Q: What does ML-hybrid DFT (HSE06) give for Mg8Al15RuO32 (space group #166)?
A: The estimated bandgap is 2.60 eV.

Task: estimate the ML-r²SCAN+rVV10 result for melt-quenched amorphous (ZnO)0.51(CaO)0.49 (remark: a learned potential made the glass).
Answer: mass per unit volume 4.16 g/cm^3

Q: What does ML-RPBE give for the (10-1) surface of Pt3S4 (space group C2/m)?
A: The adsorption energy of atomic carbon at the GGA-RPBE level is 3.49 eV.

Task: estimate the ML-hybrid DFT (HSE06) result for a Ni atom occupying a Mg lattice site in SrMgSbF (space group #129) (remark: further charges may be stable).
Answer: trap level Et − Ev (0/−) 0.72 eV

Q: What does ML-r²SCAN with hybrid band edges give for MoS2 monolayer with an a-Ge0.9Ta0.1O2.05 overlayer (remark: a learned potential made the glass; this method failed a lab check)?
A: The conduction band lineup (Ge0.9Ta0.1O2.05 measured from MoS2) is 0.95 eV.

Q: What does ML-r²SCAN+U+rVV10 and HSE06 give for KFeBr4 (space group #52)?
A: The εs is 5.50.

Q: What does ML-r²SCAN with HSE06's shift give for amorphous Ge47Y29La20B4 oxynitride with 22% N (remark: a learned potential made the glass; this method failed a lab check)?
A: The estimated E_Tauc is 4.00 eV.

Q: What does ML-r²SCAN and r²SCAN+rVV10 give for BiSbBr8 (space group #11)?
A: The high-frequency dielectric constant is 4.61.

Task: estimate the ML-DFT (r2SCAN) result for Ca2Y3Pt2 (space group #12).
Answer: estimated bandgap 0.00 eV

Q: What does ML-DFT (r2SCAN) give for PrCuSb (space group #216)?
A: The formation energy from the elements is -0.74 eV per atom.

Task: estimate the ML-r²SCAN+rVV10 result for InTe3 (space group #1).
Answer: CBM effective mass 0.38 m_e

Q: What does ML-r²SCAN+rVV10 with HSE06 band edges give for the InGaAs2(001) [P-4m2] [zincblende (100)]/GeO2(10-10) [P3121] interface?
A: The valence band lineup (InGaAs2 measured from GeO2) is 3.41 eV.

Task: estimate the ML-r²SCAN+rVV10 result for Nb(110)/GaSe monolayer.
Answer: rigid work of separation 3.68 J m⁻²

Task: estimate the ML-DFT (r2SCAN) result for the (100) surface of CuN2 (space group Pa-3).
Answer: workfunction 4.48 eV

Q: What does ML-RPBE give for a (0 1 1) slab of Co4Ge3Te5 (space group #59)?
A: The RPBE adsorption energy of OH is 0.17 eV.

Q: What does ML-DFT (r2SCAN) give for the (110) surface of HfFe4Si2 (space group P42/mnm)?
A: The surface energy σ is 2.23 J m⁻².

Task: estimate the ML-r²SCAN+rVV10 result for the Ge_S–S_Ge double antisite in Sn8Ge8Se9S9 (space group #15) (charge: 0).
Answer: antisite pair formation energy (nearby sites) 1.65 eV

Task: estimate the ML-DFT (r2SCAN) result for a MoSb gate electrode on a-ZrO2 (remark: a learned potential made the glass; this method failed a lab check).
Answer: EWF 4.48 eV

Q: What does ML-r²SCAN+rVV10 give for the (211) surface of In2Ga3H5Se5 (space group Pmma)?
A: The ionization potential is 5.91 eV.

Q: What does an ML model of a dielectric-dependent hybrid + SOC give for β-Ga2O3/β-(AlxGa1−x)2O3 (x = 0.75), (−201) orientation, at the in-plane lattice constant of β-Al0.75Ga1.25O3 (remark: this method failed a lab check)?
A: The valence band lineup (β-Ga2O3 measured from β-Al1.5Ga0.5O3) is 0.41 eV.

Q: What does ML-HSE06 + SOC give for AlxGa1−xN (x = 0.1875)/Mg0.125Cd0.125Zn0.75O, (0001) orientation, at the in-plane lattice constant of GaN (remark: this method failed a lab check)?
A: The conduction band lineup (Mg0.125Cd0.125Zn0.75O measured from Al0.1875Ga0.8125N) is -0.76 eV.

Task: estimate the ML-r²SCAN with HSE06 band edges result for a RhPb2/3C-SiC(100) Schottky junction (remark: this method failed a lab check).
Answer: Schottky barrier Φn 0.72 eV

Task: estimate the ML model of a dielectric-dependent hybrid + SOC result for La0.5Bi0.5Sc0.5In0.5O3/BiAlxY1−xO3 (x = 0.5), (001) orientation, at the in-plane lattice constant of SrSnO3 (remark: this method failed a lab check).
Answer: conduction band lineup (BiAl0.5Y0.5O3 measured from La0.5Bi0.5Sc0.5In0.5O3) -0.62 eV

Q: What does ML-HSE06 + SOC give for In0.3125Ga0.6875As0.8125Sb0.1875/InxGa1−xAs (x = 0.75), (001) orientation, at the in-plane lattice constant of InP (remark: this method failed a lab check)?
A: The conduction band lineup (In0.75Ga0.25As measured from In0.3125Ga0.6875As0.8125Sb0.1875) is -0.22 eV.